{"formula": "MoO6Tl2U", "sg": "P21/c, monoclinic", "xc": "ML-r2SCAN+U", "distance to the next valence band of its spin [eV]": 0.024}